Output of a DFT surrogate for real and hypothetical materials (not calculations).

When a-La$_{0.8}$Zr$_{0.2}$O$_{1.6}$ is calculated with ML-r2SCAN+rVV10 (remark: a learned potential made the glass), the formation energy is -3.70 eV/atom.

When a-Al$_{0.47}$Si$_{0.3}$Ti$_{0.23}$O$_{1.76}$ is calculated with ML-r2SCAN+rVV10 (remark: a learned potential made the glass), the formation energy is -3.13 eV/atom.

We ran ML-r2SCAN+rVV10 on amorphous Ti66La34 oxide (remark: a learned potential made the glass) and found that its formation energy is -3.54 eV/atom.

When a-Ta$_{0.84}$B$_{0.09}$Hf$_{0.07}$O$_{2.38}$ is calculated with ML-r2SCAN+rVV10 (remark: a learned potential made the glass), the formation energy is -3.02 eV/atom.

When amorphous zirconium hafnium oxynitride (Hf/(Zr+Hf) = 0.06, N/(N+O) = 0.25) is calculated with ML-r2SCAN+rVV10 (remark: a learned potential made the glass), the formation energy is -3.13 eV/atom.

When a-Ti$_{0.6}$Si$_{0.4}$O$_{x}$ is calculated with ML-r2SCAN+rVV10 (remark: a learned potential made the glass), the formation energy is -3.13 eV/atom.

When a-P$_{0.54}$S$_{0.23}$Sc$_{0.15}$Cu$_{0.08}$ is calculated with ML-r2SCAN+rVV10 (remark: a learned potential made the glass), the formation energy is -0.60 eV/atom.

When a-Ga$_{0.62}$Te$_{0.29}$Se$_{0.09}$ is calculated with ML-r2SCAN+rVV10 (remark: a learned potential made the glass), the formation energy is -0.19 eV/atom.

When a-Bi$_{0.69}$Ba$_{0.31}$O$_{1.34}$ is calculated with ML-r2SCAN+rVV10 (remark: a learned potential made the glass), the formation energy is -1.73 eV/atom.

We ran ML-r2SCAN+rVV10 on amorphous Ge25Se61Te14 (remark: a learned potential made the glass) and found that its formation energy is -0.13 eV/atom.

When amorphous Hf56Y25La19 oxynitride with 14% N is calculated with ML-r2SCAN+rVV10 (remark: a learned potential made the glass), the formation energy is -3.47 eV/atom.

When amorphous As17Ga7Te76 is calculated with ML-r2SCAN+rVV10 (remark: a learned potential made the glass), the formation energy is 0.05 eV/atom.

We ran ML-r2SCAN+rVV10 on amorphous As14Sb7Te79 (remark: a learned potential made the glass) and found that its formation energy is 0.11 eV/atom.

We ran ML-r2SCAN+rVV10 on a-Ta$_{0.4}$Ga$_{0.35}$B$_{0.25}$O$_{1.9}$ (remark: a learned potential made the glass) and found that its formation energy is -2.57 eV/atom.

When amorphous Mo$_{0.51}$Cu$_{0.27}$Co$_{0.22}$ alloy is calculated with ML-DFT-r2SCAN (remark: a learned potential made the glass), the formation energy is 0.30 eV/atom.

We ran ML-r2SCAN+rVV10 on a-Si$_{0.74}$Ca$_{0.2}$La$_{0.06}$O$_{1.77}$ (remark: a learned potential made the glass) and found that its formation energy is -3.12 eV/atom.

We ran ML-r2SCAN+rVV10 on a-Al$_{0.33}$La$_{0.3}$Hf$_{0.3}$Nb$_{0.07}$O$_{1.72}$ (remark: a learned potential made the glass) and found that its formation energy is -3.54 eV/atom.

We ran ML-DFT-r2SCAN on amorphous Ni$_{0.69}$Hf$_{0.2}$P$_{0.11}$ alloy (remark: a learned potential made the glass) and found that its formation energy is -0.45 eV/atom.

We ran ML-DFT-r2SCAN on amorphous Ta64Si36 (remark: a learned potential made the glass) and found that its formation energy is -0.29 eV/atom.

We ran ML-r2SCAN+rVV10 on amorphous B50Ga27Zn23 oxide (remark: a learned potential made the glass) and found that its formation energy is -2.19 eV/atom.

When amorphous carbon-hydrogen (72 at.% C and 28 at.% H, 2.417 g/cc) is calculated with ML-r2SCAN+rVV10 (remark: a learned potential made the glass), the formation energy is 0.34 eV/atom.

We ran ML-r2SCAN+rVV10 on amorphous Ta66Mg34 oxide (remark: a learned potential made the glass) and found that its formation energy is -3.04 eV/atom.

When a-Si$_{0.76}$Ge$_{0.1}$Sr$_{0.08}$Mg$_{0.06}$O$_{1.86}$ is calculated with ML-r2SCAN+rVV10 (remark: a learned potential made the glass), the formation energy is -2.87 eV/atom.

We ran ML-r2SCAN+rVV10 on amorphous Zr47Fe39Nb14 oxide (remark: a learned potential made the glass) and found that its formation energy is -3.05 eV/atom.